# Approximate values from a learned model for real and hypothetical materials

| crystal | symmetry | method | remark | result |
|---|---|---|---|---|
| largely disordered LaW on amorphous HfO2 | - | ML-r2SCAN | a learned potential made the glass | unrelaxed W_ad 3.49 J/m^2 |
| Rb4SrCa7F32 | P-4m2 | ML-HSE06 | - | predicted band gap E_g 2.16 eV |
| (10-1) monoclinic Ir7MoTi6N26 surface | C2/m | ML-r2SCAN | - | surface energy per unit area 1.20 J/m^2 |
| film of hexagonal La (0001) on trigonal Pr2O3 (0001) | - | ML-r2SCAN+rVV10 | this method failed a lab check | work of separation W_sep 1.32 J/m^2 |
| Nb2Tc2Si | I4/mmm | ML-r2SCAN | - | E_form -0.43 eV/atom |
| monoclinic KAuO4H4 | C2/m | ML-r2SCAN+rVV10 | - | bulk elastic modulus 32.4 GPa |
| ScNi2 in contact with GaP (001) | - | ML-r2SCAN with HSE06 band edges | this method failed a lab check | n-type Schottky barrier 0.93 eV |
| Pd (100) contact to monolayer Bi2Se3 | - | ML-r2SCAN+rVV10 with HSE06 band edges | this method failed a lab check | n-type Schottky barrier -0.47 eV |